ML estimates for materials that may not exist (not calculations).

Al0.25Ga0.75As/Al0.5625Ga0.4375As0.6875Sb0.3125 on Al0.0625Ga0.9375P(001)
functional: ML-HSE06 + SOC
remark: this method failed a lab check
hole barrier from the first layer into the second: -0.41 eV

InAs0.75Sb0.25/GaAs0.1875Sb0.8125 on InP(001)
functional: ML-HSE06 + SOC
remark: this method failed a lab check
hole barrier from the first layer into the second: -0.19 eV

Ga₀.₆₂₅In₀.₃₇₅As/AlAs heterostructure, coherently strained to (001)-oriented GaSb
functional: ML-HSE06 + SOC
remark: this method failed a lab check
hole barrier from the first layer into the second: 0.40 eV

Al₀.₅Ga₀.₅As₀.₀₆₂₅Sb₀.₉₃₇₅/AlSb heterostructure, coherently strained to (001)-oriented GaSb
functional: ML-HSE06 + SOC
remark: this method failed a lab check
hole barrier from the first layer into the second: 0.19 eV

AlSb/In₀.₃₇₅Al₀.₁₈₇₅Ga₀.₄₃₇₅Sb heterostructure, coherently strained to (001)-oriented InP
functional: ML-HSE06 + SOC
remark: this method failed a lab check
hole barrier from the first layer into the second: -0.49 eV

AlSb/In₀.₁₈₇₅Al₀.₇₅Ga₀.₀₆₂₅As₀.₈₁₂₅Sb₀.₁₈₇₅ heterostructure, coherently strained to (001)-oriented InAs
functional: ML-HSE06 + SOC
remark: this method failed a lab check
hole barrier from the first layer into the second: 0.24 eV

Al₀.₁₂₅Ga₀.₈₇₅As₀.₈₁₂₅P₀.₁₈₇₅/Cd₀.₁₈₇₅Zn₀.₈₁₂₅Se heterostructure, coherently strained to (001)-oriented ZnSe
functional: ML-HSE06 + SOC
remark: this method failed a lab check
hole barrier from the first layer into the second: 0.72 eV

In0.1875Al0.8125Sb/Al0.0625Ga0.9375Sb on InAs(110)
functional: ML-HSE06 + SOC
remark: this method failed a lab check
hole barrier from the first layer into the second: -0.24 eV

Ga₀.₃₁₂₅In₀.₆₈₇₅As/GaSb heterostructure, coherently strained to (110)-oriented GaSb
functional: ML-HSE06 + SOC
remark: this method failed a lab check
hole barrier from the first layer into the second: -0.50 eV

InAs/GaSb₀.₈₇₅As₀.₁₂₅ heterostructure, coherently strained to (001)-oriented In₀.₂₅Al₀.₇₅Sb
functional: ML-HSE06 + SOC
remark: this method failed a lab check
hole barrier from the first layer into the second: -0.49 eV

GaAs/GaSb₀.₄₃₇₅As₀.₅₆₂₅ heterostructure, coherently strained to (001)-oriented GaP
functional: ML-HSE06 + SOC
remark: this method failed a lab check
hole barrier from the first layer into the second: -0.65 eV

InSb₀.₁₂₅As₀.₈₇₅/GaSb₀.₉₃₇₅As₀.₀₆₂₅ heterostructure, coherently strained to (001)-oriented In₀.₁₂₅Ga₀.₈₇₅Sb
functional: ML-HSE06 + SOC
remark: this method failed a lab check
hole barrier from the first layer into the second: -0.44 eV

In₀.₉₃₇₅Al₀.₀₆₂₅As₀.₅₆₂₅P₀.₄₃₇₅/Mg₀.₁₈₇₅Cd₀.₈₁₂₅Te heterostructure, coherently strained to (001)-oriented CdTe
functional: ML-HSE06 + SOC
remark: this method failed a lab check
hole barrier from the first layer into the second: 0.37 eV

Ga₀.₄₃₇₅In₀.₅₆₂₅P/In₀.₄₃₇₅Al₀.₄₃₇₅Ga₀.₁₂₅As heterostructure, coherently strained to (001)-oriented GaAs
functional: ML-HSE06 + SOC
remark: this method failed a lab check
hole barrier from the first layer into the second: -0.37 eV

ZnSe₀.₂₅S₀.₇₅/Ga₀.₇₅Al₀.₂₅P heterostructure, coherently strained to (110)-oriented GaAs
functional: ML-HSE06 + SOC
remark: this method failed a lab check
hole barrier from the first layer into the second: -0.80 eV

Ge₀.₈₄₃₇₅Si₀.₁₅₆₂₅/Ge₀.₈₇₅Si₀.₁₂₅ heterostructure, coherently strained to (001)-oriented Si₀.₇₅Ge₀.₂₅
functional: ML-HSE06 + SOC
remark: this method failed a lab check
hole barrier from the first layer into the second: -0.04 eV

GaSb/Al₀.₆₈₇₅Ga₀.₃₁₂₅As₀.₁₈₇₅Sb₀.₈₁₂₅ heterostructure, coherently strained to (110)-oriented In₀.₁₂₅Ga₀.₈₇₅Sb
functional: ML-HSE06 + SOC
remark: this method failed a lab check
hole barrier from the first layer into the second: 0.36 eV

GaAs₀.₅₆₂₅P₀.₁₂₅Sb₀.₃₁₂₅/InP heterostructure, coherently strained to (001)-oriented GaAs
functional: ML-HSE06 + SOC
remark: this method failed a lab check
hole barrier from the first layer into the second: 0.70 eV

Si0.375Ge0.625/Si on GaAs(110)
functional: ML-HSE06 + SOC
remark: this method failed a lab check
hole barrier from the first layer into the second: 0.35 eV

In0.4375Al0.3125Ga0.25P/Al0.5Ga0.5As0.5Sb0.5 on Al0.5Ga0.5As(001)
functional: ML-HSE06 + SOC
remark: this method failed a lab check
hole barrier from the first layer into the second: -1.07 eV

Hg₀.₀₆₂₅Cd₀.₉₃₇₅S₀.₂₅Se₀.₇₅/InSb₀.₀₆₂₅As₀.₉₃₇₅ heterostructure, coherently strained to (110)-oriented AlSb
functional: ML-HSE06 + SOC
remark: this method failed a lab check
hole barrier from the first layer into the second: -0.90 eV

CdTe/In0.9375Ga0.0625As on CdSe(001)
functional: ML-HSE06 + SOC
remark: this method failed a lab check
hole barrier from the first layer into the second: 0.12 eV

Ga₀.₅₆₂₅In₀.₄₃₇₅As/In₀.₃₇₅Al₀.₆₂₅As₀.₈₇₅Sb₀.₁₂₅ heterostructure, coherently strained to (001)-oriented InP
functional: ML-HSE06 + SOC
remark: this method failed a lab check
hole barrier from the first layer into the second: 0.15 eV

AlSb₀.₃₁₂₅P₀.₆₈₇₅/ZnTe₀.₃₁₂₅Se₀.₆₈₇₅ heterostructure, coherently strained to (110)-oriented Al₀.₉₃₇₅Ga₀.₀₆₂₅As
functional: ML-HSE06 + SOC
remark: this method failed a lab check
hole barrier from the first layer into the second: 0.29 eV

AlP/GaAs0.4375P0.5625 on InP(001)
functional: ML-HSE06 + SOC
remark: this method failed a lab check
hole barrier from the first layer into the second: -0.68 eV

In₀.₄₃₇₅Ga₀.₅₆₂₅As₀.₁₈₇₅P₀.₈₁₂₅/Zn₀.₄₃₇₅Cd₀.₀₆₂₅Mg₀.₅Se heterostructure, coherently strained to (110)-oriented InP
functional: ML-HSE06 + SOC
remark: this method failed a lab check
hole barrier from the first layer into the second: 1.10 eV

GaP/Ga₀.₁₈₇₅Al₀.₈₁₂₅P heterostructure, coherently strained to (001)-oriented ZnSe
functional: ML-HSE06 + SOC
remark: this method failed a lab check
hole barrier from the first layer into the second: 0.49 eV

GaSb₀.₃₁₂₅As₀.₆₈₇₅/In₀.₉₃₇₅Al₀.₀₆₂₅As₀.₁₂₅P₀.₈₇₅ heterostructure, coherently strained to (001)-oriented In₀.₈₇₅Al₀.₁₂₅As
functional: ML-HSE06 + SOC
remark: this method failed a lab check
hole barrier from the first layer into the second: 0.68 eV

GaAs0.0625Sb0.9375/Hg0.3125Cd0.6875S0.625Se0.375 on GaSb(001)
functional: ML-HSE06 + SOC
remark: this method failed a lab check
hole barrier from the first layer into the second: 1.29 eV

Mg0.1875Zn0.8125O/Mg0.25Cd0.0625Zn0.6875O on In0.25Ga0.75N(0001)
functional: ML-HSE06 + SOC
remark: this method failed a lab check
hole barrier from the first layer into the second: 0.05 eV

MgTe₀.₅S₀.₅/Al₀.₇₅Ga₀.₂₅As₀.₁₈₇₅Sb₀.₈₁₂₅ heterostructure, coherently strained to (001)-oriented GaSb
functional: ML-HSE06 + SOC
remark: this method failed a lab check
hole barrier from the first layer into the second: -1.47 eV

Ge/Ge₀.₉₃₇₅Si₀.₀₆₂₅ heterostructure, coherently strained to (001)-oriented Ge₀.₉Sn₀.₁
functional: ML-HSE06 + SOC
remark: this method failed a lab check
hole barrier from the first layer into the second: 0.03 eV